crystal & method & remark & result \\
\hline
SrZrO$_{3}$/K$_{x}$Ag$_{1-x}$NbO$_{3}$ (x = 0.5) heterostructure, strained to PbSnO$_{3}$ (001) & an ML model of a dielectric-dependent hybrid + SOC & this method failed a lab check & conduction band offset of K$_{0.5}$Ag$_{0.5}$NbO$_{3}$ with respect to SrZrO$_{3}$ -2.41 eV \\
Ba$_{x}$Pb$_{1-x}$SnO$_{3}$ (x = 0.5)/SrZr$_{x}$Hf$_{1-x}$O$_{3}$ (x = 0.75) heterostructure, strained to Ca$_{0.5}$Pb$_{0.5}$HfO$_{3}$ (001) & an ML model of a dielectric-dependent hybrid + SOC & this method failed a lab check & conduction band offset of SrZr$_{0.75}$Hf$_{0.25}$O$_{3}$ with respect to Ba$_{0.5}$Pb$_{0.5}$SnO$_{3}$ 2.41 eV \\
K$_{x}$Ag$_{1-x}$NbO$_{3}$ (x = 0.5)/BaSn$_{x}$Ge$_{1-x}$O$_{3}$ (x = 0.75) heterostructure, strained to KTa$_{0.5}$Sb$_{0.5}$O$_{3}$ (001) & an ML model of a dielectric-dependent hybrid + SOC & this method failed a lab check & conduction band offset of BaSn$_{0.75}$Ge$_{0.25}$O$_{3}$ with respect to K$_{0.5}$Ag$_{0.5}$NbO$_{3}$ -0.58 eV \\
LaSc$_{x}$In$_{1-x}$O$_{3}$ (x = 0.5)/BaSnO$_{3}$ heterostructure, strained to PbSnO$_{3}$ (001) & an ML model of a dielectric-dependent hybrid + SOC & this method failed a lab check & conduction band offset of BaSnO$_{3}$ with respect to LaSc$_{0.5}$In$_{0.5}$O$_{3}$ -3.73 eV \\
Ba$_{x}$Pb$_{1-x}$ZrO$_{3}$ (x = 0.5)/SrZr$_{x}$Hf$_{1-x}$O$_{3}$ (x = 0.75) heterostructure, strained to Ba$_{0.5}$Pb$_{0.5}$Hf$_{0.75}$Ge$_{0.25}$O$_{3}$ (001) & an ML model of a dielectric-dependent hybrid + SOC & this method failed a lab check & conduction band offset of SrZr$_{0.75}$Hf$_{0.25}$O$_{3}$ with respect to Ba$_{0.5}$Pb$_{0.5}$ZrO$_{3}$ 0.84 eV \\
BaSnO$_{3}$/Ba$_{0.5}$Pb$_{0.5}$Zr$_{0.75}$Hf$_{0.25}$O$_{3}$ heterostructure, strained to YLuO$_{3}$ (001) & an ML model of a dielectric-dependent hybrid + SOC & this method failed a lab check & conduction band offset of Ba$_{0.5}$Pb$_{0.5}$Zr$_{0.75}$Hf$_{0.25}$O$_{3}$ with respect to BaSnO$_{3}$ 1.91 eV \\
BiAlO$_{3}$/Ba$_{x}$Sr$_{1-x}$TiO$_{3}$ (x = 0.5) heterostructure, strained to La$_{0.5}$Bi$_{0.5}$ScO$_{3}$ (001) & an ML model of a dielectric-dependent hybrid + SOC & this method failed a lab check & conduction band offset of Ba$_{0.5}$Sr$_{0.5}$TiO$_{3}$ with respect to BiAlO$_{3}$ 0.19 eV \\
LaAl$_{x}$Sc$_{1-x}$O$_{3}$ (x = 0.25)/SrZr$_{x}$Hf$_{1-x}$O$_{3}$ (x = 0.5) heterostructure, strained to SrZr$_{0.75}$Sn$_{0.25}$O$_{3}$ (001) & an ML model of a dielectric-dependent hybrid + SOC & this method failed a lab check & conduction band offset of SrZr$_{0.5}$Hf$_{0.5}$O$_{3}$ with respect to LaAl$_{0.25}$Sc$_{0.75}$O$_{3}$ -0.59 eV \\
BiIn0.75Lu0.25O3/Sr0.5Ca0.5Sn0.25Ti0.75O3 on K0.5Ag0.5TaO3(001) & an ML model of a dielectric-dependent hybrid + SOC & this method failed a lab check & conduction band offset of Sr$_{0.5}$Ca$_{0.5}$Sn$_{0.25}$Ti$_{0.75}$O$_{3}$ with respect to BiIn$_{0.75}$Lu$_{0.25}$O$_{3}$ -0.81 eV \\
SrZr0.25Ge0.75O3/YAl0.5Sc0.5O3 on KTaO3(001) & an ML model of a dielectric-dependent hybrid + SOC & this method failed a lab check & conduction band offset of YAl$_{0.5}$Sc$_{0.5}$O$_{3}$ with respect to SrZr$_{0.25}$Ge$_{0.75}$O$_{3}$ 2.13 eV \\
β-Al$_{0.5}$In$_{0.25}$Ga$_{1.25}$O$_{3}$/β-Al$_{1.25}$In$_{0.25}$Ga$_{0.5}$O$_{3}$ heterostructure, strained to β-Ga$_{2}$O$_{3}$ (001) & an ML model of a dielectric-dependent hybrid + SOC & this method failed a lab check & conduction band offset of β-Al$_{1.25}$In$_{0.25}$Ga$_{0.5}$O$_{3}$ with respect to β-Al$_{0.5}$In$_{0.25}$Ga$_{1.25}$O$_{3}$ 0.47 eV \\
Ba$_{0.5}$Sr$_{0.5}$Zr$_{0.75}$Ti$_{0.25}$O$_{3}$/LaAl$_{x}$In$_{1-x}$O$_{3}$ (x = 0.5) heterostructure, strained to LaScO$_{3}$ (001) & an ML model of a dielectric-dependent hybrid + SOC & this method failed a lab check & conduction band offset of LaAl$_{0.5}$In$_{0.5}$O$_{3}$ with respect to Ba$_{0.5}$Sr$_{0.5}$Zr$_{0.75}$Ti$_{0.25}$O$_{3}$ 1.73 eV \\
Ba0.5Ca0.5Hf0.25Sn0.75O3/KTaO3 on BaSnO3(001) & an ML model of a dielectric-dependent hybrid + SOC & this method failed a lab check & conduction band offset of KTaO$_{3}$ with respect to Ba$_{0.5}$Ca$_{0.5}$Hf$_{0.25}$Sn$_{0.75}$O$_{3}$ -0.71 eV \\
CaSnO$_{3}$/PbTi$_{x}$Ge$_{1-x}$O$_{3}$ (x = 0.25) heterostructure, strained to CaTiO$_{3}$ (001) & an ML model of a dielectric-dependent hybrid + SOC & this method failed a lab check & conduction band offset of PbTi$_{0.25}$Ge$_{0.75}$O$_{3}$ with respect to CaSnO$_{3}$ -0.88 eV \\
SrZrO$_{3}$/SrSnO$_{3}$ heterostructure, strained to PrScO$_{3}$ (001) & an ML model of a dielectric-dependent hybrid + SOC & this method failed a lab check & conduction band offset of SrSnO$_{3}$ with respect to SrZrO$_{3}$ -1.74 eV \\
β-Al$_{1.25}$In$_{0.25}$Ga$_{0.5}$O$_{3}$/β-Al$_{0.5}$In$_{0.25}$Ga$_{1.25}$O$_{3}$ heterostructure, strained to β-Al$_{0.5}$Ga$_{1.5}$O$_{3}$ (001) & an ML model of a dielectric-dependent hybrid + SOC & this method failed a lab check & conduction band offset of β-Al$_{0.5}$In$_{0.25}$Ga$_{1.25}$O$_{3}$ with respect to β-Al$_{1.25}$In$_{0.25}$Ga$_{0.5}$O$_{3}$ -0.48 eV \\
KTa$_{x}$Sb$_{1-x}$O$_{3}$ (x = 0.25)/NaNb$_{x}$Sb$_{1-x}$O$_{3}$ (x = 0.75) heterostructure, strained to NaTaO$_{3}$ (001) & an ML model of a dielectric-dependent hybrid + SOC & this method failed a lab check & conduction band offset of NaNb$_{0.75}$Sb$_{0.25}$O$_{3}$ with respect to KTa$_{0.25}$Sb$_{0.75}$O$_{3}$ 0.45 eV \\
SrSn0.25Ti0.75O3/KNbO3 on NdScO3(001) & an ML model of a dielectric-dependent hybrid + SOC & this method failed a lab check & conduction band offset of KNbO$_{3}$ with respect to SrSn$_{0.25}$Ti$_{0.75}$O$_{3}$ -0.72 eV \\
KTa0.5Sb0.5O3/NaTaO3 on CaZrO3(001) & an ML model of a dielectric-dependent hybrid + SOC & this method failed a lab check & conduction band offset of NaTaO$_{3}$ with respect to KTa$_{0.5}$Sb$_{0.5}$O$_{3}$ -0.48 eV \\
AgNbO$_{3}$/PbSn$_{x}$Ti$_{1-x}$O$_{3}$ (x = 0.5) heterostructure, strained to PbSn$_{0.5}$Ti$_{0.5}$O$_{3}$ (001) & an ML model of a dielectric-dependent hybrid + SOC & this method failed a lab check & conduction band offset of PbSn$_{0.5}$Ti$_{0.5}$O$_{3}$ with respect to AgNbO$_{3}$ 1.00 eV \\
PbZr$_{x}$Ti$_{1-x}$O$_{3}$ (x = 0.75)/BaZrO$_{3}$ heterostructure, strained to KTaO$_{3}$ (001) & an ML model of a dielectric-dependent hybrid + SOC & this method failed a lab check & conduction band offset of BaZrO$_{3}$ with respect to PbZr$_{0.75}$Ti$_{0.25}$O$_{3}$ 0.88 eV \\
SrTiO$_{3}$/La$_{0.5}$Bi$_{0.5}$In$_{0.5}$Y$_{0.5}$O$_{3}$ heterostructure, strained to KTaO$_{3}$ (001) & an ML model of a dielectric-dependent hybrid + SOC & this method failed a lab check & conduction band offset of La$_{0.5}$Bi$_{0.5}$In$_{0.5}$Y$_{0.5}$O$_{3}$ with respect to SrTiO$_{3}$ 1.34 eV \\
KTaO$_{3}$/PbHf$_{x}$Sn$_{1-x}$O$_{3}$ (x = 0.5) heterostructure, strained to Ba$_{0.5}$Pb$_{0.5}$Hf$_{0.25}$Ti$_{0.75}$O$_{3}$ (001) & an ML model of a dielectric-dependent hybrid + SOC & this method failed a lab check & conduction band offset of PbHf$_{0.5}$Sn$_{0.5}$O$_{3}$ with respect to KTaO$_{3}$ 0.33 eV \\
K$_{x}$Ag$_{1-x}$TaO$_{3}$ (x = 0.5)/NaSbO$_{3}$ heterostructure, strained to LaAlO$_{3}$ (001) & an ML model of a dielectric-dependent hybrid + SOC & this method failed a lab check & conduction band offset of NaSbO$_{3}$ with respect to K$_{0.5}$Ag$_{0.5}$TaO$_{3}$ -0.70 eV \\
AgTaO3/La0.5Bi0.5LuO3 on SrTiO3(001) & an ML model of a dielectric-dependent hybrid + SOC & this method failed a lab check & conduction band offset of La$_{0.5}$Bi$_{0.5}$LuO$_{3}$ with respect to AgTaO$_{3}$ 1.03 eV \\
La0.5Bi0.5YO3/PbSnO3 on Sr0.5Ca0.5HfO3(001) & an ML model of a dielectric-dependent hybrid + SOC & this method failed a lab check & conduction band offset of PbSnO$_{3}$ with respect to La$_{0.5}$Bi$_{0.5}$YO$_{3}$ -1.27 eV \\
SrHfO3/LaScO3 on PbZr0.5Ti0.5O3(001) & an ML model of a dielectric-dependent hybrid + SOC & this method failed a lab check & conduction band offset of LaScO$_{3}$ with respect to SrHfO$_{3}$ 0.29 eV \\
BaSn0.25Ti0.75O3/PbHf0.5Ti0.5O3 on BaTiO3(001) & an ML model of a dielectric-dependent hybrid + SOC & this method failed a lab check & conduction band offset of PbHf$_{0.5}$Ti$_{0.5}$O$_{3}$ with respect to BaSn$_{0.25}$Ti$_{0.75}$O$_{3}$ 0.67 eV \\
BiYO$_{3}$/NaNbO$_{3}$ heterostructure, strained to Ba$_{0.5}$Pb$_{0.5}$TiO$_{3}$ (001) & an ML model of a dielectric-dependent hybrid + SOC & this method failed a lab check & conduction band offset of NaNbO$_{3}$ with respect to BiYO$_{3}$ -1.40 eV \\
KNbO$_{3}$/Ba$_{0.5}$Sr$_{0.5}$Zr$_{0.5}$Ge$_{0.5}$O$_{3}$ heterostructure, strained to SrZr$_{0.5}$Hf$_{0.5}$O$_{3}$ (001) & an ML model of a dielectric-dependent hybrid + SOC & this method failed a lab check & conduction band offset of Ba$_{0.5}$Sr$_{0.5}$Zr$_{0.5}$Ge$_{0.5}$O$_{3}$ with respect to KNbO$_{3}$ 2.94 eV \\
La$_{x}$Bi$_{1-x}$ScO$_{3}$ (x = 0.5)/Ba$_{0.5}$Pb$_{0.5}$Zr$_{0.75}$Ge$_{0.25}$O$_{3}$ heterostructure, strained to SrHfO$_{3}$ (001) & an ML model of a dielectric-dependent hybrid + SOC & this method failed a lab check & conduction band offset of Ba$_{0.5}$Pb$_{0.5}$Zr$_{0.75}$Ge$_{0.25}$O$_{3}$ with respect to La$_{0.5}$Bi$_{0.5}$ScO$_{3}$ 0.35 eV \\
β-(La$_{x}$Sc$_{1-x}$)$_{2}$O$_{3}$ (x = 0.25)/β-Al$_{1.25}$In$_{0.25}$Ga$_{0.5}$O$_{3}$ heterostructure, strained to β-Al$_{0.5}$In$_{0.5}$GaO$_{3}$ ($\bar{2}$01) & an ML model of a dielectric-dependent hybrid + SOC & this method failed a lab check & conduction band offset of β-Al$_{1.25}$In$_{0.25}$Ga$_{0.5}$O$_{3}$ with respect to β-La$_{0.5}$Sc$_{1.5}$O$_{3}$ -0.73 eV \\